Estimates, from a fitted model

# ML-estimated Debye temperature θ_D [kelvin]; ML-estimated bulk modulus [GPa]; ML-estimated enthalpy of formation from the elements [eV/atom]
CaHgIn | 195 47 -0.52
Ca9Fe2Ge9O30 | 429 110 -2.5
TaGeS2 | 274 90 -0.9
V3Pt7 | 333 250 -0.36
Mo0.5Nb0.5Te2 | 183 43 -0.41
Ti4Ir2O0.9S0.1 | 366 250 -1.3
NaNi4P3 | 394 130 -0.54
Re0.11Mo0.89 | 437 280 -0.03
CaSbSi | 281 49 -0.61
Nb0.04Ta0.96 | 255 200 -0.03
Mg7Ni2Mo | 356 69 -0.07
BaCo2Ag0.18Al8.82 | 455 80 -0.36
TaCu2.2Tl0.8Te4 | 153 27 -0.32
Cr5S7 | 405 74 -0.9
Ca0.86Nd0.14FeAs2 | 295 70 -0.72
YbCd2O2 | 267 100 -1.9
Li3Zn2TaO6 | 465 120 -2.4
Na1.12Rh0.96Ti0.88O4 | 462 120 -2.1
Fe7.41Ni1.59S8 | 351 80 -0.57
Ce3HoSb5 | 216 68 -1.2
LuCu4Si8 | 470 120 -0.19
S10CrSb5 | 229 30 -0.36
Nd3ReB7 | 484 160 -0.56
W0.998Fe0.002O2 | 471 270 -2.0